Estimates, from a fitted model

Columns: ML-estimated a lattice parameter [Å]; ML-estimated room-temperature thermal conductivity [W/(m K)]; ML-estimated bulk modulus B [GPa]; ML-estimated mean atomic volume [Å^3]; ML-estimated hardness [gigapascals]
P2S1.8Sc0.2O9 [P41212] = 9.14 3.52 23.8 13.89 5.0
Sc5Co24 [I-43m] = 5.669 25.5 153 12.95 3.6
LiNiFeI$_{6}$ [P4$_{2}$/mnm, #136] = 6.56 0.87 18.2 32.0 1.1
Ca$_{3}$Na$_{2}$ [P4$_{2}$/mnm, #136] = 8.83 56 13.4 41.9 0.38
Dy3GaNiO7 [P63] = 7.81 2.28 168 12.23 9
YAl$_{3}$Sb$_{3}$ [I-43d, #220] = 6.33 10.8 59 26.3 3.5
Mn$_{0.76}$Zn$_{0.24}$Te [F-43m, #216] = 6.37 3.04 38.0 29.7 1.3
KBr0.9Cl0.1 [Fm-3m] = 7.25 2.57 15.7 35.6 0.078
ErOs$_{4}$P$_{12}$ [Im-3, #204] = 7.99 6.4 196 15.26 12
YZnFO [P4/nmm] = 3.672 4.97 94 13.92 5.2
Cs$_{2}$NiH$_{4}$ [I4/mmm, #139] = 6.81 1.18 11.7 22.3 1.4
KTaZnO$_{4}$ [P4$_{3}$22, #95] = 5.638 1.83 69 14.91 5.9
TbPdSb [F-43m, #216] = 6.50 2.26 95 23.1 4.6
hexagonal Co4CeSi [P6/mmm] = 5.048 15.2 145 13.84 7.6
BaDy$_{2}$CoS$_{5}$ [I4/mcm, #140] = 8.11 1.07 68 22.2 3.4
Sn$_{0.3}$In$_{0.7}$Sb$_{2}$Te$_{4}$ [R-3m, #166] = 4.296 0.57 34.4 31.6 0.64
Dy$_{2.28}$Si$_{1.72}$Fe$_{0.67}$Ga$_{12}$ [Im-3m, #229] = 8.66 19.8 85 17.85 4.2
rhombohedral OsLa6BaI12 [R-3] = 15.48 0.52 18.7 42.7 1.4
BGaZnO4 [R-3m] = 5.616 5.8 172 9.72 11
K$_{2}$MgSn$_{3}$Te$_{8}$ [Fd-3m, #227] = 11.52 0.54 17.3 36.3 1.1
La$_{0.2}$Zr$_{0.8}$ClO$_{0.43}$ [R-3m, #166] = 4.665 2.20 58 20.4 4.7
NdPdSb [P6$_{3}$/mmc, #194] = 4.582 2.98 84 23.4 3.2
CdGaSbO [R3m] = 4.074 3.08 67 21.4 3.3
PrNiPO [P4/nmm] = 3.993 4.98 113 16.01 5.6
Ni0.95W0.05 [Fm-3m] = 5.768 45.4 206 11.09 2.1
Mn$_{0.04}$Re$_{0.96}$ [P6$_{3}$/mmc, #194] = 2.861 39.3 368 14.58 6.3
Sm$_{2}$Ba$_{0.06}$Sr$_{0.94}$Cu$_{2}$O$_{6.03}$ [I4/mmm, #139] = 3.974 2.89 123 12.95 7.1
Hf$_{2}$NiPt$_{3}$ [Fd-3m, #227] = 7.13 7.7 216 16.03 6.8
AsScSr [P63/mmc] = 4.241 2.93 54 26.0 3.8
Ca5Ge0.59P0.41B2 [I4/mcm] = 9.38 1.45 46.1 24.8 4.0
AgPd$_{1.6}$Ir$_{2.4}$ [Fm-3m, #225] = 3.586 53 227 14.69 2.1
K$_{3}$OBr [Pm-3m, #221] = 5.104 1.41 22.1 28.1 0.9